Rough figures, taken from calculations and perturbed at random

* HfO2 [P21/c], Li migration by the interstitial mechanism, monoclinic, charge +1: approximate HSE E_mig within the (1 0 0) plane 1.47 eV
* sapphire (Al2O3), vacancy–Y complex (V_{O}–Y_{Al}): approximate HSE E_bind for EF at midgap (energy released on pairing) 1.19 eV
* bixbyite In2O3, Ti–Sn complex (Ti_{In}–Sn_{In}): approximate HSE E_bind for neutral pair from neutral constituents (energy released on pairing) -0.44 eV
* monoclinic ZrO2 [P21/c], H–Sc complex (H_{i}–Sc_{Zr}): approximate HSE donor level (+/0) above Ev 0.02 eV
* La2O3 [P-3m1], Ti migration by the interstitial mechanism, hexagonal, charge +2, unpaired electrons: 2: approximate r²SCAN (remark: The lowest form's or the saddle's largest moves, in the smaller cell and then in HSE06, add up to over 0.8 Å, so HSE06's value is less sure) E_mig within the (0 0 1) plane 1.45 eV
* ordered Hf0.5Zr0.5O2 [Pc], Ti–C complex (Ti_{Hf}–C_{O}), ordered alloy phase: approximate HSE (remark: the host may rearrange around C_O–Ti_Hf(+6); C_O–Ti_Hf(+6) may not be converged; the host may rearrange around C_O(+6); C_O(+6) may not be converged) E_bind for (C_{O}-Ti_{Hf})⁶⁺ formed from C_{O}⁶⁺ + Ti_{Hf}⁰ (energy released on pairing) 1.53 eV
* hexagonal BN, O–N complex (O_{N}–N_{B}): approximate HSE E_bind for (N_{B}-O_{N})⁺ formed from N_{B}⁰ + O_{N}⁺ (energy released on pairing) 1.04 eV
* alpha-quartz SiO2 [P3221], C on O's site next to Ga on Si's site: approximate HSE (remark: C_O–Ga_Si can rearrange into a lower defect) E_bind for (C_{O}-Ga_{Si})⁻ formed from C_{O}⁰ + Ga_{Si}⁻ (energy released on pairing) 0.21 eV
* zircon-type ZrSiO4, H_{i} diffusion, singly negative: approximate r²SCAN migration energy (Em) for three-dimensional transport 0.04 eV
* 4H-SiC [P63mc], C on Si's site next to Ga on Si's site: approximate HSE E_bind for EF at midgap (energy released on pairing) -0.29 eV
* wurtzite GaN, Si–Be complex (Si_{Ga}–Be_{Ga}): approximate HSE E_bind for (Be_{Ga}-Si_{Ga})⁰ formed from Be_{Ga}⁻ + Si_{Ga}⁺ (energy released on pairing) 0.53 eV
* zinc-blende CdTe [F-43m], In–As complex (In_{Cd}–As_{Te}): approximate HSE E_bind for (As_{Te}-In_{Cd})⁰ formed from As_{Te}⁻ + In_{Cd}⁺ (energy released on pairing) 0.57 eV
* beta-Ga2O3 [C2/m], vacancy–Be complex (V_{Ga}–Be_{Ga}): approximate HSE (remark: Be_Ga–v_Ga(0) can rearrange into a lower defect; Be_Ga–v_Ga can rearrange into a lower defect; v_Ga can rearrange into a lower defect) E_bind for neutral pair from neutral constituents (energy released on pairing) 0.99 eV
* WS2 [P63/mmc], Cr migration by the interstitial mechanism, bulk 2H, charge +1, unpaired electrons: 5: approximate HSE E_mig within the (0 0 1) plane 0.13 eV
* diamond cubic Si, Cr–In complex (Cr_{i}–In_{Si}): approximate HSE E_bind for EF at the VBM (energy released on pairing) 0.65 eV
* zinc-blende GaAs, Ga–C complex (Ga_{As}–C_{As}): approximate HSE double acceptor level (−/2−) below Ec 0.82 eV
* zinc-blende InP [F-43m], Mg–Mg complex (Mg_{In}–Mg_{In}): approximate HSE E_bind for (Mg_{In}-Mg_{In})²⁻ formed from Mg_{In}⁻ + Mg_{In}⁻ (energy released on pairing) -0.15 eV
* cubic BAs [F-43m], missing As atom (V_{As}): approximate HSE (remark: v_As(+1) can rearrange into a lower defect; v_As(0) can rearrange into a lower defect) donor level (+/0) above Ev 0.92 eV
* rhombohedral YOF, S_{i} diffusion, doubly positive: approximate HSE (remark: In r2SCAN a form with the displaced host atom further from the guest, or the host further rearranged, lies up to 0.6 eV below the lowest compact form; In r2SCAN the search met a form with two or more host atoms on other elements' sites, 2.3 eV under the path's top) E_mig within the (0 0 1) plane 1.86 eV
* Y2O3 [Ia-3], Pt migration by the interstitial mechanism, bixbyite, charge +2: approximate r²SCAN migration energy (Em) for three-dimensional transport 1.38 eV
* β-Si3N4, As_{i} diffusion, singly positive: approximate r²SCAN energy barrier for migration along [0 0 1] 0.48 eV
* 3C-GaP, H–S complex (H_{i}–S_{P}): approximate HSE E_bind for EF at midgap (energy released on pairing) 0.34 eV